Surrogate-model predictions

surrogate r²SCAN+rVV10 predicts that Fd-3m HfMo2(111) on P-3m1 PdTe2(0001) has a work of separation of 2.9 J/m².

surrogate r²SCAN+rVV10 predicts that NiMnSb(110) on top of CaIn2P2(10-10) (remark: this method failed a lab check: work of separation) has a work of separation of 1.1 J/m².

surrogate r²SCAN+rVV10 gives Ag(001) on CaTiO3(100) (orthorhombic perovskite structure) (remark: this method failed a lab check: a work of adhesion's change between two substrates) a work of separation of 0.7 J/m².

surrogate r²SCAN+rVV10 gives P63/mcm Y5Ge3(10-10) on Imma BaAg2(112) a work of separation of 1.6 J/m².

surrogate r²SCAN+rVV10 predicts that TaTe2(20-1) on top of GeSb2Te4(0001) (remark: this method failed a lab check: work of separation) has a work of separation of 0.3 J/m².

surrogate r²SCAN+rVV10 predicts that P42/mnm SnO2(110) on P-3m1 Nd2O2S(0001) has a work of separation of 1.3 J/m².

surrogate r²SCAN+rVV10 gives an AgMg(110) coating on NaTaO3(120) (remark: this method failed a lab check: a work of adhesion's change between two substrates) a work of separation of 0.7 J/m².

surrogate r²SCAN+rVV10 gives VB(001) on top of NbBO4(100) (remark: this method failed a lab check: work of separation) a work of separation of 2.2 J/m².